Estimates only: a machine-learned model predicted what each named method would give, and no value below is a calculation or measurement. Some random noise has been added.

In this work, the interfacial work of separation for a film of Fe (110) on RuSi (110) (caesium chloride structure) with H at a dose of 9.8e14 cm^-2 at the interface (remark: this method has passed no lab check, and failed one on pairs that react) at the ML-estimated r2SCAN+rVV10 level is about 3.1 J m-2.
Estimated interface segregation energy for EuSi2 (ThSi2 type) on SiGe (100) with interstitial F at the interface (remark: an idealized interface) (ML-estimated r2SCAN): -3.1 eV.
Property: segregation energy per dopant atom; system: a-Y2O3 on Si (100) with Mg occupying one Si site at the interface (remark: an idealized interface; a learned potential made the glass); ML-estimated r2SCAN value: -1.9 eV.
ML-estimated HSE06 | a defect pair of a substitutional boron atom and a substitutional nickel atom in α-Ge | complex binding energy (positive means attraction) for neutral pair from neutral constituents | -0.2 eV
For the Br–F complex (Br_Ge–F_Ge) in zinc-blende Si0.5Ge0.5 (ordered alloy), ML-estimated HSE06 gives the binding energy (positive if they attract) (between neutral defects) as 2.2 eV.
We consider an interface holding 4.5 atoms of H per square nanometre between TiN (001) and Hf-terminated SrHfO3 (101) (orthorhombic perovskite structure) (remark: not checked against measurements), for which the ML-estimated r2SCAN film-substrate work of separation (including relaxation, with the impurity remaining on the surface where it is more stable) is 1.2 J m-2.
The ML-estimated HSE06 functional places the binding energy (positive if they attract) (between neutral defects) for Au_i–Co_i in rutile germanium oxide at about 1.32 eV.
When Ta (110) bonded to MoSi-terminated Mo3Si (001) (A15 structure) with an amount of O equivalent to 1/4 ML in between (remark: not checked against measurements) is treated with ML-estimated r2SCAN, the film-substrate work of separation (including relaxation, with the impurity remaining on the surface where it is more stable) is about 2.9 J m-2.
The value we adopt for the ML-estimated r2SCAN minimum segregation energy (interface minus semiconductor interior, at the most favourable site) of one Bi atom in place of a host Ge atom sitting between the Gd3Si5 film and the Ge (111) surface (remark: an idealized interface) is about -1.3 eV.
For Co (0001) on WO3 (001) (monoclinic tungsten trioxide structure) with 0.14 ML of O where the two meet (remark: not checked against measurements), the relaxed separation work (lower of the values for leaving the impurity on the film or on the substrate) at the ML-estimated r2SCAN level of theory is about 0.87 J m-2.
The ML-estimated HSE06 number for the E<sub>b</sub> (> 0 is attractive) for neutral defects of the gold interstitial paired with the carbon interstitial in cubic boron monoarsenide is about 1.93 eV.
We consider the complex formed by a substitutional In dopant and vanadium in an interstitial position in diamond (carbon), for which the ML-estimated HSE06 pair binding energy (positive if bound) for neutral defects is 5.3 eV.
For the Fe_i defect at the boundary between SiGe (100) and a film of Sr5Ge3 (remark: an idealized interface), the ML-estimated r2SCAN segregation energy per dopant atom is -1.2 eV.
The ML-estimated r2SCAN functional places the dopant segregation energy (positive if the dopant prefers the semiconductor interior to every interface site) for a substitutional Sn atom at the junction of a-Ga2O3 and Si (100) (remark: an idealized interface; a learned potential made the glass) at 0.0 eV.
Going by ML-estimated r2SCAN, the segregation energy per atom (most stable interface position minus a position inside the semiconductor) for substitutional B at the junction of CoSi2 and Ge (111) (remark: an idealized interface) should be 0.7 eV.
